formula; symmetry; system; method; remark; result
SrHf₀.₅Ti₀.₅O₃/strontium zirconate heterojunction, pseudomorphic on KNbO₃(001); -; -; an ML model of a dielectric-dependent hybrid with spin–orbit coupling; this method failed a lab check; electron barrier from the first layer into the second 0.90 eV
Sr₅V₃O₁₃; #2; -; ML-r²SCAN+U; -; estimated band gap 2.67 eV
Lu2B4O9; C2; (11-2) surface; ML-r²SCAN; -; ionization energy 6.58 eV
NiC₃(221) slab; #221; -; ML-r²SCAN; -; surface energy 0.40 J/m2
YScSe3; C2/m; N on Se's site; ML-r²SCAN+rVV10 with HSE06 band edges; further charges may be stable; transition level above valence band (0/-1) 0.01 eV
glassy Bi₂O₃-SrO-ZrO₂-SiO₂ (22.7 mol% SrO, 16.7 mol% ZrO₂ and 9.1 mol% SiO₂, balance Bi₂O₃); -; -; ML-r²SCAN; a learned potential made the glass; static dielectric constant 21.3
V₇Al₈(1-11) slab; #2; -; ML-r²SCAN; -; work function 4.45 eV
Na₂CdGeS₄; #121; -; ML-HSE06; -; estimated band gap 3.11 eV
BaY₅Zn₆(010) slab; #65; -; an ML model of the study of adsorption in HSE06+D4 (starting from r²SCAN's structures); -; adsorption energy of H by HSE06+D4 -0.86 eV
yttrium fluoride (111) (β-YF3 type) with a zinc(0001) overlayer; -; -; ML-r²SCAN+rVV10 with HSE06 band edges; -; electron barrier 4.01 eV
film of titanium(0001) on BST50(100) [perovskite (110)]; -; -; ML-r²SCAN+rVV10; this method failed a lab check; work of separation 2.77 J/m²
Hf₃Ti₁₆Si₁₀Ge; #83; -; ML-r²SCAN; -; bulk modulus 149 GPa